Estimated by a model fitted to DFT

At the ML-r²SCAN+rVV10 level, a V(110)/In₂O₃(011̄2) (corundum type) stack (remark: this method failed a lab check: a work of adhesion's change between two substrates) shows an ideal work of separation of 4.11 J m-2. According to ML-r²SCAN+rVV10, P4/mmm BaNb4O6(100) on P42/mnm GeO2(100) (remark: this method failed a lab check: work of separation) has an ideal work of separation of 2.15 J m-2. At the ML-r²SCAN+rVV10 level, La₂Pd₂O₅(110) covered by TiAl(101) (remark: this method failed a lab check: work of separation) shows an ideal work of separation of 2.98 J m-2. At the ML-r²SCAN+rVV10 level, Fm-3m LiCl(100) on R-3m UO2F2(0001) shows an ideal work of separation of 0.25 J m-2. At the ML-r²SCAN+rVV10 level, W(110) on B-ended MoB2(0001) (rhombohedral MoB2 structure) (remark: this method has passed no lab check, and failed one on pairs that react) shows an ideal work of separation of 5.23 J m-2. According to ML-r²SCAN+rVV10, P63/mmc Lu(0001) on Fm-3m ScB12(111) has an ideal work of separation of 5.27 J m-2. According to ML-r²SCAN+rVV10, PtSn(101̄0) covered by MoB₂(101̄4) has an ideal work of separation of 1.81 J m-2. At the ML-r²SCAN+rVV10 level, a Ni(001)/rhombohedral trifluoride-structured AlF₃(101̄0) stack (remark: this method failed a lab check: a work of adhesion's change between two substrates) shows an ideal work of separation of 0.31 J m-2. According to ML-r²SCAN+rVV10, Na₃OCl(110) covered by BaS(100) has an ideal work of separation of 0.45 J m-2. According to ML-r²SCAN+rVV10, ε-GaSe(0001) covered by TaAs(101) (remark: this method failed a lab check: work of separation) has an ideal work of separation of 0.25 J m-2. According to ML-r²SCAN+rVV10, a Zn(0001)/FeSi-structured CoSi(110) stack (remark: this method has passed no lab check, and failed one on pairs that react) has an ideal work of separation of 1.8 J m-2. According to ML-r²SCAN+rVV10, Mo₂C(101) covered by NbSe₂(0001) has an ideal work of separation of 2.4 J m-2. At the ML-r²SCAN+rVV10 level, a Zr(0001)/HfO₂(001) (baddeleyite type) stack (remark: this method failed a lab check: a work of adhesion's change between two substrates) shows an ideal work of separation of 2.61 J m-2. At the ML-r²SCAN+rVV10 level, Ta₂Ni(101) covered by Cr₅B₃(101) shows an ideal work of separation of 5.77 J m-2. According to ML-r²SCAN+rVV10, I4/mmm Sr2ZnN2(001) on I-4 Cu2ZnSnSe4(100) has an ideal work of separation of 1.09 J m-2. At the ML-r²SCAN+rVV10 level, Hf₂N₂S(0001) covered by Pd₃Sn(111) (remark: this method failed a lab check: work of separation) shows an ideal work of separation of 1.43 J m-2. According to ML-r²SCAN+rVV10, TiB₂(0001) covered by RuO₂(101) has an ideal work of separation of 6.33 J m-2. At the ML-r²SCAN+rVV10 level, I4/mmm In(101) on Pm-3m LaPb3(100) shows an ideal work of separation of 1.31 J m-2. At the ML-r²SCAN+rVV10 level, IrSb₃(110) covered by TiRe(110) (remark: this method failed a lab check: work of separation) shows an ideal work of separation of 3.13 J m-2. According to ML-r²SCAN+rVV10, P63/mmc Hf2S(0001) on Pnma PdSi(101) has an ideal work of separation of 4 J m-2. At the ML-r²SCAN+rVV10 level, Cu₂CdSiTe₄(110) covered by Pt₃Ge₂(100) (remark: this method failed a lab check: work of separation) shows an ideal work of separation of 1.67 J m-2. At the ML-r²SCAN+rVV10 level, Fm-3m CoSi2(111) on Pbcn W2C(111) shows an ideal work of separation of 4.12 J m-2. At the ML-r²SCAN+rVV10 level, RbHoS₂(101̄4) covered by MoC(112̄0) (remark: this method failed a lab check: work of separation) shows an ideal work of separation of 1.19 J m-2. At the ML-r²SCAN+rVV10 level, Sc₂O₂S(0001) covered by LaPt₂(111) (remark: this method failed a lab check: work of separation) shows an ideal work of separation of 1.31 J m-2. At the ML-r²SCAN+rVV10 level, SrCO₃(001) covered by Ag₂SeO₄(001) shows an ideal work of separation of 0.7 J m-2. According to ML-r²SCAN+rVV10, SrMg₂As₂(0001) covered by Pt(111) (remark: this method failed a lab check: work of separation) has an ideal work of separation of 2.39 J m-2. At the ML-r²SCAN+rVV10 level, Pd(001) on LaInO3(100) (orthorhombic perovskite structure) (remark: this method failed a lab check: a work of adhesion's change between two substrates) shows an ideal work of separation of 1.73 J m-2. At the ML-r²SCAN+rVV10 level, CaSnF₆(011̄2) covered by Sc₂O₂S(0001) shows an ideal work of separation of 0.62 J m-2. At the ML-r²SCAN+rVV10 level, ZrTe(101̄1) covered by Bi(0001) shows an ideal work of separation of 1.14 J m-2. At the ML-r²SCAN+rVV10 level, MoB(001) covered by SrSn(010) shows an ideal work of separation of 1.5 J m-2. According to ML-r²SCAN+rVV10, Pnnm PtGe2(110) on Fm-3m NbN(100) has an ideal work of separation of 1.42 J m-2. At the ML-r²SCAN+rVV10 level, HoHg(100) covered by Ag(111) shows an ideal work of separation of 2.35 J m-2.